## melt-quenched amorphous S0.36Se0.3Te0.18As0.16
ML-r2SCAN+rVV10 results
remark: a learned potential made the glass
E-modulus: 14.2 GPa

## amorphous La82Zr10Ta8 oxide
ML-r2SCAN+rVV10 results
remark: a learned potential made the glass
E-modulus: 85 GPa

## melt-quenched amorphous silicon calcium yttrium oxynitride (Si0.57Ca0.36Y0.07O0.689N0.611)
ML-r2SCAN+rVV10 results
remark: a learned potential made the glass
E-modulus: 113 GPa

## amorphous Al40Ta30Lu30 oxide
ML-r2SCAN+rVV10 results
remark: a learned potential made the glass
E-modulus: 118 GPa

## amorphous Ga53Al47 oxide
ML-r2SCAN+rVV10 results
remark: a learned potential made the glass
E-modulus: 135 GPa

## a-Nb0.49Sb0.27Hf0.24
ML-r2SCAN+rVV10 results
remark: a learned potential made the glass
E-modulus: 107 GPa

## melt-quenched amorphous aluminum strontium silicon oxynitride (Al0.53Sr0.33Si0.14O0.97N0.29)
ML-r2SCAN+rVV10 results
remark: a learned potential made the glass
E-modulus: 100 GPa

## melt-quenched amorphous La0.47Hf0.45Ba0.08O1.69
ML-r2SCAN+rVV10 results
remark: a learned potential made the glass
E-modulus: 93 GPa

## melt-quenched amorphous Sr0.81N0.08B0.06C0.05 (mass density 2.233 g cm⁻³)
ML-r2SCAN+rVV10 results
remark: a learned potential made the glass
E-modulus: 25.0 GPa

## melt-quenched amorphous La0.51N0.49 (mass density 2.725 g cm⁻³)
ML-r2SCAN+rVV10 results
remark: a learned potential made the glass
E-modulus: 94 GPa

## melt-quenched amorphous Se0.64As0.33S0.03
ML-r2SCAN+rVV10 results
remark: a learned potential made the glass
E-modulus: 14.1 GPa

## melt-quenched amorphous Hf0.33Zr0.28La0.21Al0.18O1.81
ML-r2SCAN+rVV10 results
remark: a learned potential made the glass
E-modulus: 124 GPa

## melt-quenched amorphous hafnium yttrium lanthanum oxynitride (Hf0.76Y0.13La0.11O0.92N0.64)
ML-r2SCAN+rVV10 results
remark: a learned potential made the glass
E-modulus: 139 GPa

## melt-quenched amorphous Ge0.68Ga0.21Hf0.11O1.89
ML-r2SCAN+rVV10 results
remark: a learned potential made the glass
E-modulus: 64 GPa

## melt-quenched amorphous Zn0.65Ge0.17Ga0.14Al0.04O1.26
ML-r2SCAN+rVV10 results
remark: a learned potential made the glass
E-modulus: 90 GPa

## melt-quenched amorphous Te0.75Sn0.14Ge0.11
ML-r2SCAN+rVV10 results
remark: a learned potential made the glass
E-modulus: 22.1 GPa